* orthorhombic erbium nickel scandium oxide ErNi2ScO5 (Cmcm, orthorhombic), (112) face: ML-r2SCAN+U (remark: 4f levels left out) ionization potential (IP) 5.23 eV
* monoclinic Cs3BO4 (P2_1/c, monoclinic), (110) face: ML-r2SCAN ionization potential (IP) 2.53 eV
* triclinic NaSr4Ge2ON5 (P-1, triclinic), (110) face: ML-r2SCAN ionization potential (IP) 2.56 eV
* Co3Cr4O9 (C2/c), (112) surface: ML-r2SCAN ionization potential (IP) 4.68 eV
* CdZn4Se5 (I-4), (100) surface: ML-r2SCAN+rVV10 ionization potential (IP) 5.96 eV
* tetragonal NH4CaF3 (P-4m2, tetragonal), (114) face: ML-r2SCAN+rVV10 ionization potential (IP) 7.64 eV
* SnFeF5 (C2/c), (20-1) surface: ML-r2SCAN+U ionization potential (IP) 7.02 eV
* CsAlAs2Se4S (P1), (1-10) surface: ML-r2SCAN ionization potential (IP) 5.01 eV
* PbCO3 (P21/c), (012) surface: ML-r2SCAN ionization potential (IP) 6.29 eV
* monoclinic rubidium mercury gallium selenide RbHgGaSe3 (P2_1/c, monoclinic), (110) face: ML-r2SCAN ionization potential (IP) 5.07 eV
* tetragonal calcium tin ruthenium oxide Ca7SnRuO10 (P4/n, tetragonal), (110) face: ML-r2SCAN ionization potential (IP) 2.59 eV
* Nd2HfS5 (Pnma), (031) surface: ML-r2SCAN+rVV10 (remark: 4f levels left out) ionization potential (IP) 5.67 eV